Task: estimate the ML-DFT-r2SCAN result for the zinc hafnium oxide Zn2HfO4 [Pbam, No. 55].
Answer: predicted band gap Eg 2.92 eV

Q: What does ML-DFT-r2SCAN give for Cu8Si5Pt3 [F-43m, No. 216]?
A: The ΔEf is -0.22 eV/atom.